Machine-learning estimates, not calculations

crystal	symmetry	case	functional	remark	result
baddeleyite-type hafnium dioxide	-	As atom occupying an O lattice site neighboring a N atom occupying an O lattice site (AsO–NO)	ML-estimated HSE06	-	binding energy of the complex (As_{O}••••• + N_{O}′ ⇌ (As_{O}-N_{O})••••, positive means attraction) 3.15 eV
yttrium aluminium garnet	Ia3̄d, No. 230	interstitial Br diffusion, garnet, singly negative	ML-estimated r2SCAN	-	migration barrier 1.09 eV
lithium metatantalate	R3c, No. 161	interstitial Au diffusion, rhombohedral, triply positive	ML-estimated r2SCAN	-	migration barrier 2.04 eV
carbon	Fd3̄m, No. 227	vacancy-assisted diffusion of substitutional Pt on C sites, diamond-cubic, net charge 0	ML-predicted HSE06	-	migration barrier 8.91 eV
β-trisilicon tetranitride	-	vacancy on the Si sublattice neighboring a K interstitial defect (V_{Si}–Kᵢ)	estimated HSE06	-	binding energy of the complex (neutral defects, positive means attraction) 6.87 eV
anatase titanium(IV) oxide	I4₁/amd, No. 141	Nb atom occupying a Ti lattice site neighboring a Co interstitial defect (Nb_{Ti}–Coᵢ)	estimated HSE06	-	binding energy of the complex (Nb_{Ti}• + Coᵢ• ⇌ (Nb_{Ti}-Coᵢ)••, positive means attraction) -0.15 eV
monoclinic ZrO2	P21/c	In on Zr's site next to S on O's site	estimated HSE06	-	binding energy of the complex (Fermi energy at the conduction band edge, positive means attraction) 0.55 eV
low quartz (silicon(IV) oxide)	-	B atom occupying a Si lattice site neighboring a Si self-interstitial (B_{Si}–Siᵢ)	estimated HSE06	shallow levels aren't counted	E(-/2-) - E_VBM 7.73 eV
calcium difluoride	Fm3̄m, No. 225	B atom occupying a Ca lattice site neighboring an Y atom occupying a Ca lattice site (BCa–YCa)	ML-estimated HSE06	-	binding energy of the complex (B_{Ca}′′ + Y_{Ca}′ ⇌ (B_{Ca}-Y_{Ca})′′′, positive means attraction) 0.94 eV
elemental silicon	Fd3̄m, No. 227	interstitial Lu diffusion, diamond-cubic, singly positive	ML-estimated HSE06	-	migration barrier 1.89 eV
gallia	C2/m, No. 12	interstitial W diffusion, β-phase, triply positive	estimated r2SCAN	-	migration barrier 1.39 eV
4H-carborundum	-	Ag atom occupying a Si lattice site neighboring a Ga atom occupying a Si lattice site (AgSi–GaSi)	surrogate HSE06	-	binding energy of the complex (Ag_{Si}• + Ga_{Si}× ⇌ (Ag_{Si}-Ga_{Si})•, positive means attraction) 0.26 eV
hexagonal lanthanum(III) oxide	-	C atom occupying an O lattice site neighboring a Si atom occupying a La lattice site (CO–SiLa)	ML-estimated HSE06	-	binding energy of the complex (Fermi energy at the conduction band edge, positive means attraction) 0.94 eV
yttrium(III) oxide	Ia3̄, No. 206	interstitial Pd diffusion, bixbyite, singly positive	ML-estimated r2SCAN	-	migration barrier 0.92 eV
diamond-cubic germanium	Fd3̄m, No. 227	N substitutional neighboring a Te substitutional (NGe–TeGe)	ML-estimated HSE06	-	binding energy of the complex (neutral defects, positive means attraction) 2.14 eV
tungstenite (tungsten(IV) sulfide)	P6₃/mmc, No. 194	Ge atom occupying a W lattice site neighboring a Na atom occupying a W lattice site (GeW–NaW)	estimated HSE06	-	binding energy of the complex (Fermi energy at mid-gap, positive means attraction) 0.25 eV
zinc-blende ZnS	-	C atom occupying a S lattice site neighboring a Ni interstitial defect (C_{S}–Niᵢ)	ML-estimated HSE06	-	binding energy of the complex (C_{S}× + Niᵢ•• ⇌ (C_{S}-Niᵢ)••, positive means attraction) 1.02 eV
hexagonal germanium oxide	-	Al atom occupying a Ge lattice site neighboring a C atom occupying an O lattice site (AlGe–CO)	surrogate HSE06	shallow levels aren't counted	E(3+/2+) - E_VBM 1.36 eV
zinc-blende indium monophosphide	-	Ag atom occupying an In lattice site neighboring a Te atom occupying a P lattice site (AgIn–TeP)	ML-estimated HSE06	-	binding energy of the complex (Ag_{In}′ + Te_{P}• ⇌ (Ag_{In}-Te_{P})×, positive means attraction) 0.63 eV
wurtzite gallium mononitride	-	Sn atom occupying a Ga lattice site neighboring a Ta atom occupying a Ga lattice site (SnGa–TaGa)	surrogate HSE06	-	binding energy of the complex (Fermi energy at mid-gap, positive means attraction) -0.87 eV
theta-aluminium oxide	-	B atom occupying an Al lattice site neighboring a Cl atom occupying an O lattice site (BAl–ClO)	ML-predicted HSE06	-	binding energy of the complex (B_{Al}× + Cl_{O}• ⇌ (B_{Al}-Cl_{O})•, positive means attraction) 1.08 eV
Sc2O3	Ia-3	As migration by the vacancy mechanism, bixbyite, on Sc's site, paired with a vacancy of Sc, charge -1	ML-estimated r2SCAN	-	migration barrier 2.59 eV
zinc-blende aluminium arsenide	-	Nb atom occupying an Al lattice site neighboring a Te atom occupying an As lattice site (NbAl–TeAs)	surrogate HSE06	-	binding energy of the complex (Fermi energy at mid-gap, positive means attraction) 0.3 eV
zinc-blende GaAs	F-43m	Sn on Ga's site next to interstitial Mn	surrogate HSE06	shallow levels aren't counted	E(2+/+) - E_VBM 0.55 eV
B1 magnesium monoxide	-	K interstitial defect neighboring a vanadium interstitial defect	surrogate HSE06	-	binding energy of the complex (Kᵢ• + vanadiumᵢ• ⇌ (Kᵢ-vanadiumᵢ)••, positive means attraction) -0.17 eV
molybdenite (molybdenum(IV) sulfide)	P6₃/mmc, No. 194	Te atom occupying a S lattice site neighboring a S self-interstitial (Te_{S}–Sᵢ)	estimated HSE06	-	binding energy of the complex (Te_{S}× + Sᵢ× ⇌ (Te_{S}-Sᵢ)×, positive means attraction) 0 eV
ordered Hf₀.₅Zr₀.₅O₂	Pc, No. 7	C atom occupying a Zr lattice site neighboring a Mn atom occupying a Zr lattice site (CZr–MnZr), ordered arrangement of the alloy atoms	estimated HSE06	-	binding energy of the complex (C_{Zr}•• + Mn_{Zr}• ⇌ (C_{Zr}-Mn_{Zr})•••, positive means attraction) 0.78 eV
rutile tin(IV) oxide	P4₂/mnm, No. 136	Ca atom occupying a Sn lattice site neighboring a Ta atom occupying a Sn lattice site (CaSn–TaSn)	ML-predicted HSE06	shallow levels aren't counted	E(0/-) - E_VBM 0.85 eV
B4 zinc monoxide	-	Si atom occupying a Zn lattice site neighboring a N interstitial defect (Si_{Zn}–Nᵢ)	ML-estimated HSE06	-	binding energy of the complex (Fermi energy at mid-gap, positive means attraction) 1.24 eV
zinc-blende SiGe	F-43m	Bi on Si's site next to interstitial Cu, an ordered alloy	ML-HSE06	shallow levels aren't counted	E_CBM - E(2+/0) 0.5 eV
copper	Fm3̄m, No. 225	vacancy-assisted diffusion of substitutional vanadium on Cu sites, fcc	ML-estimated r2SCAN	-	migration barrier 0.76 eV
CuAu-type In₀.₅Ga₀.₅As	-	Y atom occupying a Ga lattice site neighboring a vacancy on the As sublattice (YGa–VAs), ordered arrangement of the alloy atoms	ML-estimated HSE06	-	binding energy of the complex (Fermi energy at the conduction band edge, positive means attraction) 0.48 eV